Estimates, from a fitted model

Each compound, then its ML-estimated volume per atom [Å³/atom]
CsScSe$_{2}$, 29.1
orthorhombic Tl$_{2}$PbH$_{4}$O$_{6}$ [Pnma], 11.91
SbH$_{6}$C$_{4}$BrN$_{2}$F$_{6}$, 12.81
Ge$_{2}$Ir$_{5}$C$_{2}$, 13.03
EuEr$_{2}$IO$_{4}$, 17.34
K$_{2}$PO$_{3}$Cl$_{0.02}$F$_{0.98}$, 16.41
La2CoSi10, 17.91
Ag$_{4}$Cd$_{2}$Ge$_{3}$O$_{10}$, 14.06
Ta$_{3}$Ag$_{4}$PH$_{2}$O$_{11}$, 12.52
CuH$_{5}$C$_{6}$N$_{2}$Cl$_{2}$, 12.14
KMn$_{6}$H$_{4}$O$_{1.5}$Se$_{0.5}$F$_{6}$, 12.55
LuOs3Sc2, 17.57
LiMnH$_{2}$CSeO$_{6}$, 11.14
Si$_{3}$Rh, 14.54
SrTm2Te4, 33.2
YMo$_{2}$, 19.76